Machine-learning estimates, not calculations

zinc-blende GaAs [F-43m], Be on Ga's site next to Sc on Ga's site by ML-predicted HSE06 hybrid DFT → binding energy (positive if they attract) (between neutral defects) 0.03 eV
cubic boron arsenide, Mg dopant on a B site adjacent to a C dopant on an As site by surrogate HSE06 hybrid DFT → binding energy (positive if they attract) (Fermi level at the valence band's top) 0.66 eV
silicon, substitutional N dopant adjacent to a substitutional Ag dopant by ML-predicted HSE06 hybrid DFT → binding energy (positive if they attract) (Ag_Si(0) + N_Si(+1) → Ag_Si–N_Si(+1)) 1.61 eV
c-indium oxide, C interstitial adjacent to a Hf dopant on an In site by ML-estimated HSE06 hybrid DFT → binding energy (positive if they attract) (between neutral defects) 0.31 eV
C [Fd-3m], Zn on C's site next to interstitial Li by ML-predicted HSE06 hybrid DFT → binding energy (positive if they attract) (Zn_C(-2) + Li_i(+1) → Zn_C–Li_i(-1)) 3.91 eV
aluminum nitride, K dopant on an Al site adjacent to a Ca dopant on an Al site by estimated HSE06 hybrid DFT → binding energy (positive if they attract) (Ca_Al(-1) + K_Al(-1) → Ca_Al–K_Al(-2)) -0.05 eV
A-type lanthanum oxide, Cl interstitial adjacent to a B dopant on a La site by estimated HSE06 hybrid DFT → binding energy (positive if they attract) (B_La(+1) + Cl_i(+1) → B_La–Cl_i(+2)) 1.01 eV
zinc-blende GaSb [F-43m], Te on Sb's site next to interstitial Na by ML-predicted HSE06 hybrid DFT → binding energy (positive if they attract) (Fermi level at mid-gap) -0.27 eV
monoclinic hafnium oxide, O vacancy adjacent to a P dopant on a Hf site by estimated HSE06 hybrid DFT → binding energy (positive if they attract) (P_Hf(-1) + v_O(+1) → P_Hf–v_O(0)) 1.46 eV
beta-gallium oxide [C2/m], C interstitial adjacent to an I dopant on an O site by ML-predicted HSE06 hybrid DFT → binding energy (positive if they attract) (I_O(+3) + C_i(+2) → I_O–C_i(+5)) -1.48 eV
indium phosphide, C interstitial adjacent to a Be dopant on an In site by ML-HSE06 hybrid DFT → binding energy (positive if they attract) (Be_In(-1) + C_i(0) → Be_In–C_i(-1)) 0.83 eV
HZO [Pc], Te dopant on an O site adjacent to a Ge dopant on a Zr site, an ordered alloy by ML-HSE06 hybrid DFT → binding energy (positive if they attract) (Ge_Zr(-1) + Te_O(0) → Ge_Zr–Te_O(-1)) 1.03 eV
InGaZnO4 [P2/m], Ge on Zn's site next to Zr on Zn's site, an ordered alloy by estimated HSE06 hybrid DFT → binding energy (positive if they attract) (Ge_Zn(+2) + Zr_Zn(+2) → Ge_Zn–Zr_Zn(+4)) -1.08 eV
alpha-Al2O3 [R-3c], Re on Al's site next to Si on Al's site by ML-HSE06 hybrid DFT → binding energy (positive if they attract) (between neutral defects) 1.88 eV
gallium nitride, vanadium interstitial adjacent to a Ti dopant on a Ga site by ML-estimated HSE06 hybrid DFT → binding energy (positive if they attract) (Ti_Ga(+1) + vanadium_i(+1) → Ti_Ga–vanadium_i(+2)) 0.04 eV
zinc blende SiGe, C interstitial adjacent to a B dopant on a Si site, an ordered alloy by ML-predicted HSE06 hybrid DFT → binding energy (positive if they attract) (B_Si(-1) + C_i(0) → B_Si–C_i(-1)) 0.77 eV